Surrogate-model predictions

crystal & method & remark & work of separation [J/m²] \\
\hline
HfC(100)/monoclinic HfO$_2$(11$\bar{1}$) & ML-r²SCAN+rVV10 & this method failed a lab check: work of separation & 1.48 \\
t-HfO$_2$(100)/Si$_2$N$_2$O(110) & ML-r²SCAN+rVV10 & - & 2.64 \\
LuPd(111)/Sb$_2$Te$_2$Se(0001) & ML-r²SCAN+rVV10 & this method failed a lab check: work of separation & 2.25 \\
Al(111)/GeS(100) & ML-r²SCAN+rVV10 & this method failed a lab check: work of separation & 0.56 \\
Pmmn Ag3Sn(001) on C2/m Ga2O3(100) & ML-r²SCAN+rVV10 & this method failed a lab check: work of separation & 0.53 \\
Pnnm CuSe2(010) on C2/c SrAl4O7(110) & ML-r²SCAN+rVV10 & this method failed a lab check: work of separation & 0.66 \\
ZrRu(111)/Mo$_2$C(010) & ML-r²SCAN+rVV10 & - & 4.72 \\
Be(0001) on PtSi(210) (MnP structure) & ML-r²SCAN+rVV10 & this method has passed no lab check, and failed one on pairs that react & 2.15 \\
TaRu(111)/TiSi$_2$(001) [Fddd] & ML-r²SCAN+rVV10 & - & 4.31 \\
P63/mmc Re(0001) on Pmmn Cu3Sn(100) & ML-r²SCAN+rVV10 & - & 3.99 \\
CaCl$_2$(010)/Ba$_2$PbO$_4$(001) & ML-r²SCAN+rVV10 & - & 0.41 \\
P4/mmm MnPt(110) on P-6m2 LiPd(10-11) & ML-r²SCAN+rVV10 & - & 3.03 \\
Cs$_2$PtC$_2$(11$\bar{2}$0)/trigonal SiO$_2$(10$\bar{1}$0) & ML-r²SCAN+rVV10 & - & 1.34 \\
SrSn(111)/VIr$_3$(110) & ML-r²SCAN+rVV10 & - & 3.21 \\
Sm(0001)/Ni$_2$B(101) & ML-r²SCAN+rVV10 & - & 3.78 \\
R-3m PtCoO2(0001) on P63mc GaN(10-10) & ML-r²SCAN+rVV10 & this method failed a lab check: work of separation & 3.65 \\